Machine-learning estimates, not calculations

[estimated r2SCAN+rVV10] La2BiO2(101) (I4/mmm) on PbF2(111) (Fm-3m) (remark: this method failed a lab check: work of separation): work of separation = 1.24 J/m²
[estimated r2SCAN+rVV10] Os(10-10) (P6_3/mmc) on ZrSi2(010) (Cmcm): work of separation = 4.83 J/m²
[estimated r2SCAN+rVV10] WN(10-10) (P-6m2) on Tm(10-11) (P6_3/mmc): work of separation = 3.75 J/m²
[estimated r2SCAN+rVV10] P63/mmc Pt2B(10-10) on P-6m2 WN(10-12): work of separation = 4.27 J/m²
[estimated r2SCAN+rVV10] ZnCr2O4(110) (Fd-3m) on NdPdBi(110) (F-43m): work of separation = 2.04 J/m²
[estimated r2SCAN+rVV10] NiF2(100) (P4_2/mnm) on BN(110) (F-43m): work of separation = 0.97 J/m²
[estimated r2SCAN+rVV10] Cmcm SrSn(001) on Cmcm ScGe(001): work of separation = 1.04 J/m²
[estimated r2SCAN+rVV10] Ce(111) deposited on Al-terminated γ-LiAlO2-type LiAlO2(101) (remark: this method failed a lab check: a work of adhesion's change between two substrates): work of separation = 2.13 J/m²